Machine-learning estimates, not calculations

| crystal | space group | system | theory | remark | result |
|---|---|---|---|---|---|
| ferroelectric orthorhombic HfO2 | - | In on Hf's site next to Mg on Hf's site | surrogate HSE06 | shallow levels aren't counted | thermodynamic charge transition level (0/-1) from the valence band 1.02 eV |
| wurtzite ZnO | P6₃mc, #186 | Ni at an interstitial site complexed with vanadium at an interstitial site | surrogate DFT-HSE06 | shallow levels aren't counted | transition level above valence band (+5/+4) 0.22 eV |
| 4H-SiC | - | nearest-neighbor pair of Mg substituting for Si and Hf on the C site | surrogate HSE06 | shallow levels aren't counted | E(+1/0) − E_VBM 0.94 eV |
| w-AlN | - | nearest-neighbor pair of an extra, interstitial Na atom and a Sn atom occupying an Al site | ML-predicted HSE06 | shallow levels aren't counted | ε(+2/0) above the valence band maximum 3.76 eV |
| Hf0.5Zr0.5O2 in hafnia's polar orthorhombic form, with Hf and Zr in alternate (001) planes | - | B in place of one Zr atom next to substitutional W on the Zr sublattice | ML-HSE06 | shallow levels aren't counted | thermodynamic charge transition level (+4/+3) from the valence band 0.24 eV |
| alpha-Al2O3 | - | K_i-Ni_i complex | ML-estimated HSE06 | shallow levels aren't counted | position of the +3/+2 level above the VBM 2.48 eV |